Properties predicted by machine learning:

According to ML-r2SCAN+rVV10, a film of Cu₃Au (111) on Hf-terminated SrHfO₃ (010) (remark: this method failed a lab check) has a W_sep of 1.14 J/m2.

At the ML-r2SCAN+rVV10 level, Ir(111) on Sr2TiO4(001) (K2NiF4 structure) (remark: this method failed a lab check) shows a W_sep of 1.04 J/m2.

At the ML-r2SCAN+rVV10 level, a film of CuPd (110) on Si-terminated Ti₃SiC₂ (0001) (remark: this method failed a lab check) shows a W_sep of 3.86 J/m2.

At the ML-r2SCAN+rVV10 level, Rh(001) on C-ended W2C(110) (ζ-Fe2N structure) (remark: this method failed a lab check) shows a W_sep of 4.30 J/m2.

At the ML-r2SCAN+rVV10 level, a film of Pt (001) on Ti-terminated Ti₂AlC (0001) (remark: this method failed a lab check) shows a W_sep of 6.45 J/m2.

According to ML-r2SCAN+rVV10, a film of Pb (001) on β-silicon nitride-structured Si₃N₄ (101̄0) (remark: this method failed a lab check) has a W_sep of 1.08 J/m2.

At the ML-r2SCAN+rVV10 level, a film of RuAl (110) on LiCl (110) (remark: this method failed a lab check) shows a W_sep of 0.62 J/m2.

At the ML-r2SCAN+rVV10 level, a film of Tl (0001) on TiO2-terminated SrTiO₃ (001) (remark: this method failed a lab check) shows a W_sep of 0.63 J/m2.